Machine-learning estimates for materials that may not exist:

Formula & Symmetry & Functional & Result \\
\hline
MoCa$_{3}$O$_{6}$ & No. 146 & ML-hybrid DFT (HSE06) & high-frequency dielectric constant 3.90 \\
FrCsGa2Te4 & I41/a & ML-DFT (r2SCAN) & r2SCAN high-frequency relative permittivity 5.60 \\
Ca2Ti3O8 & C2/m & ML-HSEsol & high-frequency dielectric constant 4.16 \\
PdGeSeS2 & C2/m & ML-hybrid DFT (HSE06) & high-frequency dielectric constant 6.80 \\
VPO$_{5}$ (vanadium oxyphosphate) & No. 19 & ML-HSE06, on the structure from r2SCAN & ε$_{∞}$ (HSE06) 3.93 \\
CdAg$_{2}$GeSeS$_{3}$ & No. 8 & ML-DFT (r2SCAN) & r2SCAN high-frequency relative permittivity 7.04 \\
CrBi$_{4}$Te$_{2}$RuO$_{16}$ & No. 1 & ML-hybrid DFT (HSE06) & high-frequency dielectric constant 6.08 \\
Sr$_{3}$BaGe$_{4}$O$_{11}$ & No. 164 & ML-DFT (r2SCAN) & high-frequency dielectric constant 3.74 \\
UPbCs$_{2}$S$_{4}$ & No. 10 & ML-DFT (r2SCAN) & r2SCAN high-frequency relative permittivity 5.63 \\
K$_{2}$O$_{2}$ (potassium peroxide) & No. 71 & ML-hybrid DFT (HSE06) & high-frequency dielectric constant 2.28 \\
SmCsS$_{2}$ & No. 166 & ML-r2SCAN and r2SCAN+rVV10 & high-frequency dielectric constant 4.69 \\
Ni$_{7}$Ra$_{2}$F$_{18}$ & No. 2 & ML-r2SCAN+U and HSE06 & high-frequency dielectric constant 2.46 \\